Estimates for ideal, clean interfaces

compound	method	remark	ideal work of separation [J/m2]
film of cubic LaS(100) on monoclinic Ga4GeO8(20-1)	surrogate r2SCAN+rVV10	this method failed a lab check: work of separation	1.17
film of hexagonal Zr3Al3C5(0001) on tetragonal Ti5Se4(110)	surrogate r2SCAN+rVV10	-	1.19
I4/mmm ZrH2(101) on I4/m Ti5Te4(100)	surrogate r2SCAN+rVV10	-	0.59
Fd-3m Co3O4(100) on Pa-3 RuS2(100)	surrogate r2SCAN+rVV10	-	2.06
Zr(0001)/BN(110) (zinc blende type) interface	surrogate r2SCAN+rVV10	this method failed its lab check	2.7
film of face-centered cubic Ag(100) on body-centered cubic Nb(110)	surrogate r2SCAN+rVV10	-	2.82
Pm-3m CoGa(110) on R-3m Y2C(10-14)	surrogate r2SCAN+rVV10	-	2.36
film of cubic Ir(111) on cubic BaO(100)	surrogate r2SCAN+rVV10	this method failed a lab check: work of separation	1.04